# Output of a DFT surrogate (not simulated directly)

When Cs2Rb3TlBr6 (No. 12) is calculated with ML-HSEsol, the static relative permittivity is 7.

We ran ML-r2SCAN meta-GGA on Sr2MgWO6 (I4/m) and found that its static relative permittivity is 21.

When RbTiCuCl6 (No. 2) is calculated with ML-r2SCAN+rVV10 and HSE06, the static relative permittivity is 8.

When Sr16In4Si7WO38 (P-1) is calculated with ML-r2SCAN and HSE06, the static relative permittivity is 16.

When Sr6Li3Al4P19 (No. 115) is calculated with ML-r2SCAN and r2SCAN+rVV10, the static relative permittivity is 14.

When BaSrZn2Ni2F12 (No. 5) is calculated with ML-r2SCAN meta-GGA, the static relative permittivity is 9.

We ran ML-r2SCAN+U and HSE06 on Tl2(PO4)F (No. 15) and found that its static relative permittivity is 18.

When Hf2MoO7 (P21/c) is calculated with ML-r2SCAN and r2SCAN+rVV10, the static relative permittivity is 17.

When MgPtMoO6 (No. 2) is calculated with ML-r2SCAN and r2SCAN+rVV10, the static relative permittivity is 17.

We ran ML-r2SCAN meta-GGA on BaBe(AsO4)F (No. 9) and found that its static relative permittivity is 9.

We ran ML-r2SCANh on Sc2InN3 (No. 26) and found that its static relative permittivity is 16.

When tilasite (CaMg(AsO4)F) is calculated with ML-r2SCAN meta-GGA, the static relative permittivity is 11.

We ran ML-HSE06 hybrid DFT on Zn2Ga9As5O25 (No. 160) and found that its static relative permittivity is 10.

We ran ML-HSEsol on HgBeSe2 (No. 122) and found that its static relative permittivity is 14.

We ran ML-r2SCAN0 on Ba3Cu4H18Ru2 (No. 75) and found that its static relative permittivity is 12.

When CsMnGaF6 (No. 74) is calculated with ML-r2SCAN+U and HSE06, the static relative permittivity is 9.

When Sc2H3As3O9 (No. 15) is calculated with ML-r2SCAN meta-GGA, the static relative permittivity is 8.

When LuTiO3Br (No. 12) is calculated with ML-r2SCAN and HSE06, the static relative permittivity is 21.

When VGe2O7 (No. 43) is calculated with ML-r2SCAN+U and HSE06, the static relative permittivity is 5.6.

When Na2Sc4O7 (No. 2) is calculated with ML-r2SCAN meta-GGA, the static relative permittivity is 18.

When Ca3CO4 (No. 173) is calculated with ML-r2SCAN meta-GGA, the static relative permittivity is 11.

We ran ML-r2SCAN meta-GGA on SrAl2(P2O7)2 (No. 2) and found that its static relative permittivity is 7.

We ran ML-r2SCAN meta-GGA on BeSnO3 (No. 63) and found that its static relative permittivity is 11.

When Zn8H8Br2CoN2S2 (C2/c) is calculated with ML-r2SCAN+rVV10 and HSE06, the static relative permittivity is 8.

When YAgS2 (No. 19) is calculated with ML-r2SCAN meta-GGA, the static relative permittivity is 16.

We ran ML-r2SCAN0 on K2LaHfPtF13 (No. 7) and found that its static relative permittivity is 7.

We ran ML-r2SCANh on CuSn(BO3)2 (No. 148) and found that its static relative permittivity is 9.

When Ca2CsGaF8 (Cmmm) is calculated with ML-r2SCAN meta-GGA, the static relative permittivity is 7.

We ran ML-r2SCAN meta-GGA on Ba3Ra35Sr2O40 (C2/m) and found that its static relative permittivity is 40.

When ordered Ga0.75Al0.25N (No. 148) is calculated with ML-r2SCAN meta-GGA, the static relative permittivity is 9.

When Cu2CdSiSeS3 (No. 8) is calculated with ML-r2SCAN meta-GGA, the static relative permittivity is 10.

When InCl3 (No. 12) is calculated with ML-r2SCAN and r2SCAN+rVV10, the static relative permittivity is 5.6.